Surrogate-model predictions

Crystal & Space group & Case & Theory & Remark & Result \\
\hline
monoclinic zirconia & - & C replacing O next to In replacing Zr & ML-estimated HSE06 & - & E$_{bind}$ (($\mathrm{C_{O}}$–$\mathrm{In_{Zr}}$)[+1] from $\mathrm{C_{O}}$[+2] + $\mathrm{In_{Zr}}$[-1], isolated defects minus complex) 1.04 eV \\
diamond-cubic Ge & Fd-3m & Te on Ge's site next to Ti on Ge's site & ML-estimated HSE06 & - & E$_{bind}$ (neutral defects, isolated defects minus complex) 0.27 eV \\
cubic ceria & - & Al replacing Ce next to In replacing Ce & ML-estimated HSE06 & - & E$_{bind}$ (neutral defects, isolated defects minus complex) 1.13 eV \\
monoclinic hafnium oxide & - & interstitial Cu atom next to the O self-interstitial & surrogate HSE06 & shallow levels aren't counted & trap level E$_{t}$ − E$_{v}$ (+3/+2) 0.64 eV \\
β-Si3N4 & P63/m & C on Si's site next to interstitial Fe & ML-HSE06 & - & E$_{bind}$ (($\mathrm{C_{Si}}$–$\mathrm{Fe_{i}}$)[+1] from $\mathrm{C_{Si}}$[0] + $\mathrm{Fe_{i}}$[+1], isolated defects minus complex) 1.28 eV \\
wurtzite BeO & P63mc & Lu on Be's site next to W on Be's site & surrogate HSE06 & - & E$_{bind}$ (($\mathrm{Lu_{Be}}$–$\mathrm{W_{Be}}$)[+4] from $\mathrm{Lu_{Be}}$[+1] + $\mathrm{W_{Be}}$[+3], isolated defects minus complex) -1.91 eV \\
B1 magnesium oxide & - & P replacing O next to an interstitial Cl atom & estimated HSE06 & shallow levels aren't counted & trap level E$_{t}$ − E$_{v}$ (+6/+4) 0.01 eV \\
w-aluminum nitride & - & Sc replacing Al next to an interstitial Mn atom & ML-HSE06 & shallow levels aren't counted & trap level E$_{t}$ − E$_{v}$ (+3/+2) 0.66 eV \\
Y2O3 & Ia-3 & Hf migration by the vacancy mechanism, bixbyite, on Y's site, paired with a vacancy of Y, charge -2 & ML-HSE06 & - & migration barrier 2.88 eV \\
2H-WS2 & P63/mmc & Zn on W's site next to a vacancy of W & surrogate HSE06 & shallow levels aren't counted & trap level E$_{t}$ − E$_{v}$ (0/-1) 0.31 eV \\
rutile tin dioxide & P4$_{2}$/mnm & O vacancy next to an interstitial C atom & ML-predicted HSE06 & shallow levels aren't counted & trap level E$_{t}$ − E$_{v}$ (+2/+1) 2.45 eV \\
ordered Hf$_{0.5}$Zr$_{0.5}$O$_{2}$ & Pc & Mg replacing Zr next to an interstitial Na atom, atomically ordered alloy & ML-estimated HSE06 & shallow levels aren't counted & trap level E$_{t}$ − E$_{v}$ (+1/-1) 0.94 eV \\
ZnS (zinc sulfide) & F$\bar{4}$3m & migration of the $\mathrm{N_{S}}$–$\mathrm{V_{S}}$ pair, zinc-blende, singly negative & ML-estimated r²SCAN & - & migration barrier 2.61 eV \\
rhombohedral lanthanum aluminate & - & Mg replacing Al next to Sb replacing La & surrogate HSE06 & - & E$_{bind}$ (neutral defects, isolated defects minus complex) 3.08 eV \\
alpha-quartz silica & - & S replacing O next to Te replacing O & ML-predicted HSE06 & shallow levels aren't counted & trap level E$_{t}$ − E$_{v}$ (+3/+2) 0.08 eV \\
C & Fd-3m & Ag on C's site next to P on C's site & surrogate HSE06 & shallow levels aren't counted & trap level E$_{t}$ − E$_{v}$ (+1/0) 0.45 eV \\